NbRh/AlGaAs2(110) interface | ML-r²SCAN with HSE06 band edges (remark: this method failed a lab check) | electron barrier 0.82 eV
TaNi2/6H-SiC(0001) interface | ML-r²SCAN with HSE06 band edges (remark: this method failed a lab check) | electron barrier 1.17 eV
YPt3/AlGaAs2(001) interface | ML-r²SCAN with HSE06 band edges (remark: this method failed a lab check) | electron barrier 0.87 eV
NbZn3 on AlN(0001) | ML-r²SCAN with HSE06 band edges (remark: this method failed a lab check) | electron barrier 2.60 eV
V3Pt on AlN(0001) | ML-r²SCAN with HSE06 band edges (remark: this method failed a lab check) | electron barrier 2.61 eV
triiron silicide/zinc oxide (000-1) interface | ML-r²SCAN with HSE06 band edges (remark: this method failed a lab check) | electron barrier -0.26 eV
Hf5Si3/silicon(111) interface, with segregated Sr | ML-r²SCAN with HSE06 band edges (remark: this method failed a lab check) | electron barrier 0.40 eV
HfSn on 4H-SiC(000-1) | ML-r²SCAN with HSE06 band edges (remark: this method failed a lab check) | electron barrier 1.21 eV
Zr2Rh on InAlP2(001) | ML-r²SCAN with HSE06 band edges (remark: this method failed a lab check) | electron barrier 0.93 eV
HfRh/germanium(100) interface | ML-r²SCAN with HSE06 band edges (remark: this method failed a lab check) | electron barrier 0.48 eV
TiIr/silicon(111) interface, with segregated Sr | ML-r²SCAN with HSE06 band edges (remark: this method failed a lab check) | electron barrier 0.37 eV
Sc3In on ZnO(0001) | ML-r²SCAN with HSE06 band edges (remark: this method failed a lab check) | electron barrier -0.18 eV
scandium diboride/SiGe(110) interface | ML-r²SCAN with HSE06 band edges (remark: this method failed a lab check) | electron barrier 0.65 eV
Hf2Ni on GaAs(110) | ML-r²SCAN with HSE06 band edges (remark: this method failed a lab check) | electron barrier 0.47 eV
CaAl2/zinc oxide (10-10) interface | ML-r²SCAN with HSE06 band edges (remark: this method failed a lab check) | electron barrier -0.32 eV
ZrNi2Ga/c-BN(001) interface | ML-r²SCAN with HSE06 band edges (remark: this method failed a lab check) | electron barrier 3.15 eV